In0.4375Al0.125Ga0.4375As/In0.5Al0.5As0.0625P0.9375 heterojunction, strained to Al0.5Ga0.5P (001) | ML-HSE06 + SOC (remark: this method failed a lab check) | electron barrier from the first layer into the second: 0.1 eV
monolayer MoS2 on Sb(01-12) | ML-r2SCAN+rVV10 with HSE06 band edges (remark: this method failed a lab check) | electron barrier: 0.3 eV